Machine-learning estimates, not calculations

When Ag_C-O_C in 3C-SiC [F-43m, #216] is calculated with ML-estimated HSE06, the binding energy (positive if they attract) (Ag_C(-2) + O_C(+1) → Ag_C–O_C(-1)) is 3.11 eV.
When N on O's site next to a vacancy of Hf in HfO2 [Pca21] is calculated with ML-estimated HSE06, the binding energy (positive if they attract) (N_O(+1) + v_Hf(-1) → N_O–v_Hf(0)) is 4.27 eV.